Throughout this document, values are a machine-learned model's estimates of what the named functional would produce, not calculations or measurements. Some random noise has been added.

Evaluating the bulk-to-interface transfer energy (dopant energy at the best interface site minus that in the semiconductor) for a single Cr interstitial at the interface of Si(001) with an overlayer of TaC (remark: an idealized interface) with ML-estimated r2SCAN gives -2.07 eV.
Within the ML-estimated r2SCAN approximation, the segregation energy per dopant atom for Ge at a site normally held by Si at an interface site in the Sb (arsenic type)/Si(001) stack (remark: an idealized interface) takes the value about -0.2 eV.
For an interface between CuAl and Si(111) containing the Fe interstitial (remark: an idealized interface), we find the ML-estimated r2SCAN minimum segregation energy (interface minus semiconductor interior, at the most favourable site) to be -2.2 eV.
The interfacial dopant segregation energy obtained with ML-estimated r2SCAN for a single Sb atom replacing Si located at the SiGe(110)/ZrPt3 (relaxed from COD 1522858) boundary (remark: an idealized interface) is -1.1 eV.
ML-estimated r2SCAN solute segregation energy (energy with the dopant at its preferred interface site less that with it in the semiconductor) for C on a host lattice site at the interface of Si(001) with an overlayer of Mo (remark: an idealized interface): -0.45 eV.
In the case of In on a host lattice site at the interface of Si(110) with an overlayer of ErBi (remark: an idealized interface), the segregation energy (energy change on moving the dopant from inside the semiconductor to its most stable interface site) from ML-estimated r2SCAN is -1.4 eV.
